Learned estimates of DFT results for possibly hypothetical materials (not first-principles results)

According to ML-HSE06 + spin-orbit coupling, the interface of Si₀.₁₂₅Ge₀.₈₇₅ with Ge on a (001) Si₀.₂₁₈₇₅Ge₀.₇₈₁₂₅ substrate (remark: this method failed a lab check) has a valence band discontinuity ΔEv (positive if higher in Si₀.₁₂₅Ge₀.₈₇₅) of -0.13 eV. At the ML-HSE06 + spin-orbit coupling level, GaAs0.8125Sb0.1875/CdS0.625Te0.375 on InP(001) (remark: this method failed a lab check) shows a valence band discontinuity ΔEv (positive if higher in GaAs₀.₈₁₂₅Sb₀.₁₈₇₅) of 0.64 eV. At the ML-HSE06 + spin-orbit coupling level, the interface of In₀.₃₇₅Al₀.₃₇₅Ga₀.₂₅As₀.₆₂₅P₀.₃₇₅ with InP on a (001) InP substrate (remark: this method failed a lab check) shows a valence band discontinuity ΔEv (positive if higher in In₀.₃₇₅Al₀.₃₇₅Ga₀.₂₅As₀.₆₂₅P₀.₃₇₅) of 0.22 eV. At the ML-HSE06 + spin-orbit coupling level, the interface of AlP₀.₇₅Sb₀.₂₅ with In₀.₃₇₅Ga₀.₆₂₅P on a (001) GaAs₀.₃₇₅P₀.₆₂₅ substrate (remark: this method failed a lab check) shows a valence band discontinuity ΔEv (positive if higher in AlP₀.₇₅Sb₀.₂₅) of 0.24 eV. According to ML-HSE06 + spin-orbit coupling, the interface of GaAs₀.₆₂₅Sb₀.₃₇₅ with In₀.₈₁₂₅Al₀.₁₈₇₅As₀.₀₆₂₅P₀.₉₃₇₅ on a (110) GaAs substrate (remark: this method failed a lab check) has a valence band discontinuity ΔEv (positive if higher in GaAs₀.₆₂₅Sb₀.₃₇₅) of 0.90 eV. According to ML-HSE06 + spin-orbit coupling, In0.5625Ga0.4375As/MgSe on GaAs(001) (remark: this method failed a lab check) has a valence band discontinuity ΔEv (positive if higher in In₀.₅₆₂₅Ga₀.₄₃₇₅As) of 1.92 eV. According to ML-HSE06 + spin-orbit coupling, the interface of In₀.₃₇₅Ga₀.₆₂₅As with InP on a (001) AlAs₀.₂₅Sb₀.₇₅ substrate (remark: this method failed a lab check) has a valence band discontinuity ΔEv (positive if higher in In₀.₃₇₅Ga₀.₆₂₅As) of 0.46 eV. According to ML-HSE06 + spin-orbit coupling, the interface of In₀.₃₁₂₅Ga₀.₆₈₇₅Sb with In₀.₀₆₂₅Ga₀.₉₃₇₅Sb on a (001) In₀.₁₈₇₅Al₀.₈₁₂₅Sb substrate (remark: this method failed a lab check) has a valence band discontinuity ΔEv (positive if higher in In₀.₃₁₂₅Ga₀.₆₈₇₅Sb) of -0.04 eV. According to ML-HSE06 + spin-orbit coupling, the interface of In₀.₃₇₅Ga₀.₆₂₅P with In₀.₁₈₇₅Al₀.₃₇₅Ga₀.₄₃₇₅As₀.₇₅Sb₀.₂₅ on a (001) InP substrate (remark: this method failed a lab check) has a valence band discontinuity ΔEv (positive if higher in In₀.₃₇₅Ga₀.₆₂₅P) of -0.27 eV. At the ML-HSE06 + spin-orbit coupling level, InAs0.25P0.75/In0.0625Al0.0625Ga0.875As on GaAs0.375Sb0.625(001) (remark: this method failed a lab check) shows a valence band discontinuity ΔEv (positive if higher in InAs₀.₂₅P₀.₇₅) of -0.44 eV. At the ML-HSE06 + spin-orbit coupling level, GaP0.4375Sb0.5625/In0.375Al0.625As0.8125P0.1875 on GaSb(001) (remark: this method failed a lab check) shows a valence band discontinuity ΔEv (positive if higher in GaP₀.₄₃₇₅Sb₀.₅₆₂₅) of 0.57 eV. At the ML-HSE06 + spin-orbit coupling level, the interface of InAs with In₀.₆₈₇₅Al₀.₃₁₂₅As on a (110) Al₀.₇₅Ga₀.₂₅Sb substrate (remark: this method failed a lab check) shows a valence band discontinuity ΔEv (positive if higher in InAs) of 0.06 eV. At the ML-HSE06 + spin-orbit coupling level, the interface of GaSb with HgTe on a (001) InP substrate (remark: this method failed a lab check) shows a valence band discontinuity ΔEv (positive if higher in GaSb) of 0.02 eV. According to ML-HSE06 + spin-orbit coupling, the interface of CdS with MgS₀.₂₅Se₀.₄₃₇₅Te₀.₃₁₂₅ on a (001) Zn₀.₁₂₅Cd₀.₈₇₅Se substrate (remark: this method failed a lab check) has a valence band discontinuity ΔEv (positive if higher in CdS) of -0.35 eV. At the ML-HSE06 + spin-orbit coupling level, In0.25Ga0.75As/Hg0.3125Zn0.6875Se on InP(110) (remark: this method failed a lab check) shows a valence band discontinuity ΔEv (positive if higher in In₀.₂₅Ga₀.₇₅As) of 0.66 eV. According to ML-HSE06 + spin-orbit coupling, the interface of Al₀.₁₂₅Ga₀.₈₇₅As₀.₈₁₂₅P₀.₁₈₇₅ with Cd₀.₂₅Mg₀.₇₅S on a (001) GaAs substrate (remark: this method failed a lab check) has a valence band discontinuity ΔEv (positive if higher in Al₀.₁₂₅Ga₀.₈₇₅As₀.₈₁₂₅P₀.₁₈₇₅) of 2.12 eV.